Estimated by a model fitted to DFT

We ran estimated r2SCAN+rVV10 on α-B6O(10-11) on a tetragonal MgAs4(100) substrate and found that its work of separation W_sep is 1.87 J/m2.
When orthorhombic Ag2SiO3(010) on a cubic RbCl(110) substrate is calculated with estimated r2SCAN+rVV10, the work of separation W_sep is 0.58 J/m2.
We ran estimated r2SCAN+rVV10 on monoclinic NbAs2(20-1) on a TiSi2(001) (Cmcm) substrate and found that its work of separation W_sep is 2.53 J/m2.
We ran estimated r2SCAN+rVV10 on Ca(111) on Y2SiO5(001) (X2 oxyorthosilicate structure) (remark: this method failed a lab check: a work of adhesion's change between two substrates) and found that its work of separation W_sep is 1.12 J/m2.
When Pm-3m CsCl(110) on P42/ncm AuBr(001) is calculated with estimated r2SCAN+rVV10, the work of separation W_sep is 0.2 J/m2.
We ran estimated r2SCAN+rVV10 on tetragonal Y2BiO2(001) on a tetragonal Tb2O2Te(101) substrate (remark: this method failed a lab check: work of separation) and found that its work of separation W_sep is 1.54 J/m2.
We ran estimated r2SCAN+rVV10 on CsCl-type TiRe(111) on a cubic LaAlO3(110) substrate (remark: this method failed a lab check: work of separation) and found that its work of separation W_sep is 2.19 J/m2.
We ran estimated r2SCAN+rVV10 on pyroxene-type BiGaO3(001) on a pyrochlore-type La2Zr2O7(110) substrate and found that its work of separation W_sep is 0.79 J/m2.
When P63/mmc Co(0001) on P63mc ZnS(0001)A is calculated with estimated r2SCAN+rVV10 (remark: this method failed a lab check: work of separation), the work of separation W_sep is 1.55 J/m2.
We ran estimated r2SCAN+rVV10 on bct In(001) on a MoSi2-type OsAl2(110) substrate (remark: this method failed a lab check: work of separation) and found that its work of separation W_sep is 2.09 J/m2.
When cubic Laves phase HfMo2(111) on a tetragonal TiAl3(001) substrate is calculated with estimated r2SCAN+rVV10, the work of separation W_sep is 4.67 J/m2.
When monoclinic TaTe2(20-1) on a rhombohedral La4Ti3O12(01-12) substrate is calculated with estimated r2SCAN+rVV10 (remark: this method failed a lab check: work of separation), the work of separation W_sep is 0.52 J/m2.
When P41212 MgAs4(100) on Fm-3m Rb2Se(110) is calculated with estimated r2SCAN+rVV10, the work of separation W_sep is 0.73 J/m2.
When hexagonal Co(10-10) on a tetragonal TiAl(001) substrate is calculated with estimated r2SCAN+rVV10, the work of separation W_sep is 4.98 J/m2.
We ran estimated r2SCAN+rVV10 on Ga(010)/Ti-terminated Mn5Si3-structured Ti5Si3(10−11) (remark: this method has passed no lab check, and failed one on pairs that react) and found that its work of separation W_sep is 3.11 J/m2.
We ran estimated r2SCAN+rVV10 on α-W(110) on a cubic GaAs(111)A substrate (remark: this method failed a lab check: work of separation) and found that its work of separation W_sep is 2.69 J/m2.
We ran estimated r2SCAN+rVV10 on Pmmn RuB2(100) on Pnma PbCl2(101) (remark: this method failed a lab check: work of separation) and found that its work of separation W_sep is 0.86 J/m2.
When I4/mcm Ir3Si(110) on I41/a SrMoO4(112) is calculated with estimated r2SCAN+rVV10 (remark: this method failed a lab check: work of separation), the work of separation W_sep is 1.21 J/m2.
When Pm-3m Fe4N(111) on P6/mmm ThIr5(0001) is calculated with estimated r2SCAN+rVV10, the work of separation W_sep is 5.78 J/m2.
When Fm-3m PtSn2(110) on Pa-3 MgSe2(110) is calculated with estimated r2SCAN+rVV10 (remark: this method failed a lab check: work of separation), the work of separation W_sep is 0.92 J/m2.
We ran estimated r2SCAN+rVV10 on cubic LuMg(100) on an orthorhombic SrHfO3(010) substrate (remark: this method failed a lab check: work of separation) and found that its work of separation W_sep is 1.9 J/m2.
When Al(001)/Mo-terminated cubic perovskite-structured SrMoO3(001) is calculated with estimated r2SCAN+rVV10 (remark: this method has passed no lab check, and failed one on pairs that react), the work of separation W_sep is 2 J/m2.
When hexagonal BaAg5(10-10) on a rhombohedral RbNdSe2(0001) substrate is calculated with estimated r2SCAN+rVV10 (remark: this method failed a lab check: work of separation), the work of separation W_sep is 0.46 J/m2.
When Be(0001)/C40-structured NbSi2(0001) is calculated with estimated r2SCAN+rVV10 (remark: this method has passed no lab check, and failed one on pairs that react), the work of separation W_sep is 3.01 J/m2.